Surrogate-model predictions

{"formula": "orthorhombic BaCO3(001) with a cubic AuZn(100) overlayer", "xc": "surrogate r2SCAN+rVV10", "remark": "this method failed a lab check: work of separation", "work of separation [J/m^2]": 0.4}
{"formula": "trigonal SiTe2(0001) with a monoclinic NbAs2(20-1) overlayer", "xc": "surrogate r2SCAN+rVV10", "work of separation [J/m^2]": 0.6}
{"formula": "rhombohedral Sr2NBr(10-14) with a tetragonal TaP(103) overlayer", "xc": "surrogate r2SCAN+rVV10", "remark": "this method failed a lab check: work of separation", "work of separation [J/m^2]": 1}
{"formula": "monoclinic ZrS3(001) with an AuCu3-type TmIn3(110) overlayer", "xc": "surrogate r2SCAN+rVV10", "remark": "this method failed a lab check: work of separation", "work of separation [J/m^2]": 1.4}
{"formula": "bcc Li(100) with a L12 Ni3Si(111) overlayer", "xc": "surrogate r2SCAN+rVV10", "work of separation [J/m^2]": 2}
{"formula": "α-Mg3Sb2(0001) with a hexagonal Co(0001) overlayer", "xc": "surrogate r2SCAN+rVV10", "remark": "this method failed a lab check: work of separation", "work of separation [J/m^2]": 1.9}
{"formula": "I4/mmm WSi2(101) on Fm-3m YSe(100)", "xc": "surrogate r2SCAN+rVV10", "work of separation [J/m^2]": 2.1}
{"formula": "rhombohedral BiAlO3(11-20) with a tetragonal BaSrTi2O6(100) [perovskite (110)] overlayer", "xc": "surrogate r2SCAN+rVV10", "work of separation [J/m^2]": 3}
{"formula": "Pm-3m VTc(110) on P42/mnm CrO2(101)", "xc": "surrogate r2SCAN+rVV10", "work of separation [J/m^2]": 3.9}
{"formula": "cubic C(100) with a pyrochlore Bi2Ir2O7(100) overlayer", "xc": "surrogate r2SCAN+rVV10", "remark": "this method failed a lab check: work of separation", "work of separation [J/m^2]": 2}
{"formula": "rutile IrO2(101) with a cubic Fe(100) overlayer", "xc": "surrogate r2SCAN+rVV10", "work of separation [J/m^2]": 4}
{"formula": "Sr-terminated SrVO3(001) (cubic perovskite structure)–Ag(001) interface", "xc": "surrogate r2SCAN+rVV10", "remark": "this method has passed no lab check, and failed one on pairs that react", "work of separation [J/m^2]": 0.9}
{"formula": "cubic ScPtSb(110) with a fcc Ni(100) overlayer", "xc": "surrogate r2SCAN+rVV10", "remark": "this method failed a lab check: work of separation", "work of separation [J/m^2]": 3}
{"formula": "Fd-3m HfW2(100) on I-4 ZnGa2Se4(001)", "xc": "surrogate r2SCAN+rVV10", "remark": "this method failed a lab check: work of separation", "work of separation [J/m^2]": 3.9}
{"formula": "tetragonal PbTiO3(100) with a L12 ScRh3(111) overlayer", "xc": "surrogate r2SCAN+rVV10", "remark": "this method failed a lab check: work of separation", "work of separation [J/m^2]": 2}
{"formula": "cubic Cs2TeCl6(111) with a cubic ScS(100) overlayer", "xc": "surrogate r2SCAN+rVV10", "remark": "this method failed a lab check: work of separation", "work of separation [J/m^2]": 1}
{"formula": "cubic SrF2(110) with an orthorhombic GeS(001) overlayer", "xc": "surrogate r2SCAN+rVV10", "work of separation [J/m^2]": 0.2}
{"formula": "orthorhombic CaAg(001) with a cubic YbHg(110) overlayer", "xc": "surrogate r2SCAN+rVV10", "work of separation [J/m^2]": 1.5}
{"formula": "tetragonal BaCu2O2(100) with a cubic Si(111) overlayer", "xc": "surrogate r2SCAN+rVV10", "work of separation [J/m^2]": 1.4}
{"formula": "F-43m ZrCoBi(110) on P4/nmm BaZrN2(001)", "xc": "surrogate r2SCAN+rVV10", "work of separation [J/m^2]": 1.2}
{"formula": "Cmcm ZrSi2(010) on Fm-3m KH(100)", "xc": "surrogate r2SCAN+rVV10", "remark": "this method failed a lab check: work of separation", "work of separation [J/m^2]": 0.7}
{"formula": "orthorhombic CaTiO3(010) with a tetragonal FePt(001) overlayer", "xc": "surrogate r2SCAN+rVV10", "remark": "this method failed a lab check: work of separation", "work of separation [J/m^2]": 2.9}
{"formula": "δ-Ni2Si(101) with a rhombohedral Bi3Se4(0001) overlayer", "xc": "surrogate r2SCAN+rVV10", "work of separation [J/m^2]": 1.6}
{"formula": "CsCl-type NdCd(111) with a 413 MAX phase AlTi4N3(0001) overlayer", "xc": "surrogate r2SCAN+rVV10", "work of separation [J/m^2]": 2.8}
{"formula": "body-centered tetragonal In(001) with a CrB-type TaB(111) overlayer", "xc": "surrogate r2SCAN+rVV10", "work of separation [J/m^2]": 2.4}
{"formula": "CsCl-type TmTl(100) with a monoclinic ZrTe3(001) overlayer", "xc": "surrogate r2SCAN+rVV10", "work of separation [J/m^2]": 2.2}
{"formula": "rhombohedral Pt3Te4(0001) with a hexagonal Ti(10-11) overlayer", "xc": "surrogate r2SCAN+rVV10", "work of separation [J/m^2]": 2.4}
{"formula": "rock-salt LiF(100) with a cubic YP(100) overlayer", "xc": "surrogate r2SCAN+rVV10", "remark": "this method failed a lab check: work of separation", "work of separation [J/m^2]": 0.5}
{"formula": "P63/mmc Ti2GaN(0001) on Pm-3m TbHg(110)", "xc": "surrogate r2SCAN+rVV10", "work of separation [J/m^2]": 3.2}
{"formula": "TaN-terminated Ta2N(11−21) (ε-Fe2N structure)–Li(110) interface", "xc": "surrogate r2SCAN+rVV10", "remark": "this method has passed no lab check, and failed one on pairs that react", "work of separation [J/m^2]": 2.2}
{"formula": "Fm-3m Co2MnGa(110) on Fd-3m ZnGa2O4(100)", "xc": "surrogate r2SCAN+rVV10", "remark": "this method failed a lab check: work of separation", "work of separation [J/m^2]": 2.3}
{"formula": "bcc Nb(100) with a cubic V3Sb(100) overlayer", "xc": "surrogate r2SCAN+rVV10", "work of separation [J/m^2]": 4.1}